Output of a DFT surrogate.

| compound | method | remark | estimated bandgap with tail states [eV] |
|---|---|---|---|
| amorphous Si$_{0.52}$Ta$_{0.42}$La$_{0.06}$O$_x$N$_y$ (N/(N+O) = 0.33) | ML-HSE | a learned potential made the glass | 3.4 |
| amorphous Al$_{0.54}$Si$_{0.29}$Sr$_{0.17}$O$_x$N$_y$ (N/(N+O) = 0.05) | ML-r²SCAN | a learned potential made the glass | 3.8 |